Approximate values from a learned model for known or invented materials.

- trigonal Cs$_2$Ti$_9$Co$_6$P$_6$Au (#156): ML-r²SCAN predicted bandgap 0.00 eV
- tetragonal VCa$_2$O$_4$ (#139): ML-r2SCAN+U predicted bandgap 0.72 eV